At the ML-r2SCAN+rVV10 level, a film of zinc gallium selenide (100) on cadmium diphosphide (010) (remark: this method failed a lab check) shows an ideal work of separation of 0.52 J/m².
At the ML-r2SCAN+rVV10 level, a film of rubidium oxide (110) on Hf2N2S(0001), coincidence cell 2 (remark: this method failed a lab check) shows an ideal work of separation of 1.23 J/m².
At the ML-r2SCAN+rVV10 level, a film of rhombohedral molybdenum disulfide (0001) on CZTS(100) (remark: this method failed a lab check) shows an ideal work of separation of 0.18 J/m².
At the ML-r2SCAN+rVV10 level, a film of neodymium phosphate (001) on copper selenophosphate (110) (remark: this method failed a lab check) shows an ideal work of separation of 0.44 J/m².
According to ML-r2SCAN+rVV10, a film of RbNdSe2(0001) on indium monoselenide (0001) [P63/mmc] (remark: this method failed a lab check) has an ideal work of separation of 0.21 J/m².
According to ML-r2SCAN+rVV10, P6222 NbGe2(0001) on Fd-3m Ge(100) (remark: this method failed a lab check) has an ideal work of separation of 2.07 J/m².
At the ML-r2SCAN+rVV10 level, a film of niobium(100) on magnesium tantalate (100) (remark: this method failed a lab check) shows an ideal work of separation of 1.94 J/m².
At the ML-r2SCAN+rVV10 level, P6/mmm LaZn5(11-21) on P63/mmc MoTe2(0001) (remark: this method failed a lab check) shows an ideal work of separation of 0.71 J/m².
According to ML-r2SCAN+rVV10, F-43m GaN(100) on P41212 TeO2(101) (remark: this method failed a lab check) has an ideal work of separation of 2.48 J/m².
At the ML-r2SCAN+rVV10 level, a film of chromium aluminum carbide (10-10) on magnesium oxide (100) (remark: this method failed a lab check) shows an ideal work of separation of 0.65 J/m².
At the ML-r2SCAN+rVV10 level, a film of SmSI(0001) on LaZn(110) (remark: this method failed a lab check) shows an ideal work of separation of 0.56 J/m².
At the ML-r2SCAN+rVV10 level, Fm-3m Ag(111) on I4/mmm ZrH2(101) (remark: this method failed a lab check) shows an ideal work of separation of 1.86 J/m².
According to ML-r2SCAN+rVV10, a film of titanium monosilicide (110) on Ga4GeO8(001) (remark: this method failed a lab check) has an ideal work of separation of 1.98 J/m².
According to ML-r2SCAN+rVV10, a film of Cr5B3(001) on CsS(101), coincidence cell 2 (remark: this method failed a lab check) has an ideal work of separation of 2.04 J/m².
According to ML-r2SCAN+rVV10, a film of sodium oxide (111) on zinc chromite (111), coincidence cell 3 (remark: this method failed a lab check) has an ideal work of separation of 1.67 J/m².
At the ML-r2SCAN+rVV10 level, a film of Li2PdO2(011) on silver indium telluride (001) (remark: this method failed a lab check) shows an ideal work of separation of 0.39 J/m².